Surrogate-model predictions

Formula & Space group & System & Method & Remark & Result \\
\hline
zinc-blende InP & F-43m & Na on the In sublattice as a nearest neighbour of a single Hf atom replacing In & ML-estimated HSE06 & shallow levels aren't counted & ε(0/-1) above the valence band maximum 0.12 eV \\
polar orthorhombic HfO2 & - & +4 state of W(i) & ML-estimated r2SCAN & - & rate-limiting migration barrier 2.7 eV \\
bixbyite In2O3 & - & extra Cr atom between lattice sites adjacent to the F-on-O substitution & surrogate HSE06 & - & energy gain upon F_O(+1) + Cr_i(0) → F_O–Cr_i(+1) 0.12 eV \\
diamond & - & nearest-neighbour configuration of a single B atom replacing C and N at an interstitial site & ML-HSE06 & - & binding energy (positive if they attract) (B_C(-1) + N_i(-1) → B_C–N_i(-2)) -0.93 eV \\
beta-Si3N4 & P63/m & Ga in place of one Si atom beside a B_Si substitution & ML-HSE06 & shallow levels aren't counted & transition level above valence band (-1/-2) 1.65 eV \\
3C-SiC & - & C-site Fe with an adjacent C vacancy [+3] & ML-predicted r2SCAN & - & rate-limiting migration barrier 5.82 eV \\
diamond cubic Si & Fd-3m & Pd_Si-Zn_Si complex & ML-estimated HSE06 & - & pair binding energy for a Fermi level at the valence band's top 1.55 eV \\
monoclinic ZrO2 & - & In on the Zr site beside B substituting for Zr & ML-estimated HSE06 & shallow levels aren't counted & transition level for +2/+1 relative to the VBM 0.26 eV \\